At the ML-r²SCAN+rVV10 level, P-3m1 Co2AlSi2(11-20) on Fm-3m Cu(100) (remark: this method failed a lab check) shows a work of interfacial separation of 3.2 J/m^2. According to ML-r²SCAN+rVV10, Ni₅Ge₃ (100) on top of Mg₂Si (111) (remark: this method failed a lab check) has a work of interfacial separation of 2.2 J/m^2.